## TiSi (210)/NdNbO4 (110) Schottky contact
ML-r2SCAN+rVV10 with HSE06 band edges results
remark: this method failed a lab check; 4f levels left out
n-type Schottky barrier: 1.5 eV

## monoclinic CsSeO3F [P2_1/c, #14], C_O, growth conditions most conducive to defect formation
ML-r2SCAN with HSE06 band edges results
remark: further charges may be stable
defect formation energy E^f for a mid-gap Fermi level: 5.4 eV